Surrogate-model predictions

surrogate r2SCAN+rVV10 run on protactinium(110) (I4/mmm)/dimolybdenum carbide (010) (Pbcn) finished: work of separation = 4.86 J/m²
surrogate r2SCAN+rVV10 run on Fm-3m NiSi2(110) on P-3m1 Sb2Te(0001) finished: work of separation = 0.69 J/m²
surrogate r2SCAN+rVV10 run on Cu3Au(100) (Pm-3m)/SiGe(110) (F-43m) (remark: this method failed a lab check: work of separation) finished: work of separation = 2.81 J/m²
surrogate r2SCAN+rVV10 run on I4/mmm TiGa3(112) on P-6m2 MoP(0001) finished: work of separation = 4.32 J/m²
surrogate r2SCAN+rVV10 run on Im-3m Ta(110) on Cmcm Hf3AlN(021) finished: work of separation = 4.37 J/m²
surrogate r2SCAN+rVV10 run on dicalcium aluminate (010) (Ima2)/Ba2ZrS4(001) (I4/mmm) finished: work of separation = 1.02 J/m²
surrogate r2SCAN+rVV10 run on NaScO2(0001) (R-3m)/CaGe2O5(10-1) (P-1) finished: work of separation = 0.71 J/m²
surrogate r2SCAN+rVV10 run on lanthanum(001) bonded to B-terminated rhombohedral MoB2-structured molybdenum diboride (0001) (remark: this method has passed no lab check, and failed one on pairs that react) finished: work of separation = 3.8 J/m²